Estimates, from a fitted model

For each compound: ML-estimated static dielectric constant; ML-estimated formation enthalpy [eV/at.]; ML-estimated characteristic Debye temperature [K]; ML-estimated band-gap energy [eV]; ML-estimated Young's modulus [gigapascals]
GdTiPO6: 17.7, -3.2, 490, 3.78, 158
AgScTe2: 21.3, -0.9, 180, 0.79, 54
Ge3Y0.03Al2.97O10.5: 7.2, -2.6, 600, 6.04, 177
Ca2Se3O8: 8.4, -1.8, 310, 4.54, 53
Ca0.11Sr0.89AlO3: 14.1, -3.2, 530, 5.28, 157
BaNa2V4O12: 8.9, -2.5, 340, 2.75, 56
TbTaRuO6: 22.6, -2.7, 420, 1.08, 189
Li4Ba3Ti2N6: 20.9, -1.1, 390, 2.20, 113
Ba4SrNb4O15: 53, -3.2, 390, 3.89, 155
BaNiS2O6: 8.3, -1.9, 340, 3.97, 66
Sr3HfTi2O9: 110, -3.5, 490, 3.32, 258
ScFeI3Cl3: 6.5, -1.3, 140, 2.44, 20.8
SmTiTaS6: 45.2, -1.6, 280, 0.72, 72
Y2NiO4 (I4/mmm): 21.5, -3.1, 450, 3.29, 191
SrHf0.3Ti0.7O3: 133, -3.5, 500, 3.30, 258
PbTi0.07Hf0.93O3: 117, -2.7, 330, 3.64, 149